README: all listed values are machine-learned estimates of what the stated method would give and should not be cited as calculations or measurements. Some random noise has been added.

For interstitial nitrogen where Pd2Ga (relaxed from COD 8102983) meets silicon(110) (remark: an idealized interface), the segregation energy (dopant energy at the best interface site minus that inside the semiconductor) expected from estimated DFT (r2SCAN) is about -1.3 eV.
Entry for platinum at an interstitial site at the boundary between germanium(110) and a film of dinickel germanide (remark: an idealized interface): estimated DFT (r2SCAN) interface segregation energy (lowest-energy interface site minus semiconductor bulk site) = -1.94 eV.
Density functional theory with estimated DFT (r2SCAN) puts the best-site segregation energy (interface minus semiconductor interior) for the gold (fcc)/silicon(111) heterointerface hosting an interstitial zinc atom (remark: an idealized interface) at about -2.58 eV.
Based on estimated DFT (r2SCAN), the segregation energy per dopant atom for a single fluorine interstitial placed at the Er3Si5-on-silicon(110) interface (remark: an idealized interface) is estimated at about -3.1 eV.
